Values estimated by a neural network (not first-principles results):

## magnesium cadmium selenide MgCdSe₂ [P3m1], Al incorporated on the Cd sublattice, in the growth environment that most promotes this defect
ML-r2SCAN+rVV10 with HSE06 band edges results
remark: further charges may be stable
midgap formation energy: -0.38 eV

## calcium tin fluoride CaSn₂F₆ [P1̄], La incorporated on the Ca sublattice, in the growth environment that most promotes this defect
ML-r2SCAN+rVV10 with HSE06 band edges results
remark: further charges may be stable
midgap formation energy: 0.43 eV